Crystal  Space group  Case  Theory  Remark  Ionization potential (IP) [eV]
FrTcO4  I41/amd  (001) surface, from the bulk band edges  ML-r2SCAN meta-GGA  -  7.61
SrZrTeO6  P312  (11-22) surface, from the bulk band edges  ML-HSE06 hybrid DFT  -  8.16
rhombohedral NaPrO2  R3m, no. 160  (11-20) surface, from the bulk band edges  ML-HSE06 hybrid DFT  4f levels left out  4.97
monoclinic Mg(ClO4)2·4H2O  C2/m, no. 12  (130) surface, from the bulk band edges  ML-r2SCAN meta-GGA  -  8.28
orthorhombic Y4N2Te3  Pnma, no. 62  (101) surface, from the bulk band edges  ML-r2SCAN meta-GGA  -  4.62
rhombohedral InBO3  R-3c, no. 167  (10-11) surface, from the bulk band edges  ML-HSE06 hybrid DFT  -  8.39
orthorhombic BaCO3  P21212, no. 18  (001) surface, from the bulk band edges  ML-HSE06 hybrid DFT  -  5.85
triclinic PbAu8O3(SeO3)7  P1, no. 1  (111) surface, from the bulk band edges  ML-r2SCAN meta-GGA  -  6.42
AuGaZrO4  C2/m  (20-1) surface, from the bulk band edges  ML-HSE06 hybrid DFT  -  6.26
trigonal Y4Mg2Si6Se3O17  P3m1, no. 156  (01-11) surface, from the bulk band edges  ML-HSE06 hybrid DFT  -  6.04
orthorhombic ordered BaTe0.75Se0.25  Cmmm, no. 65  (041) surface, from the bulk band edges  ML-r2SCAN+rVV10  -  4.53
pyrite-type ZnF2  -  (110) surface, from the bulk band edges  ML-r2SCAN meta-GGA  -  8.65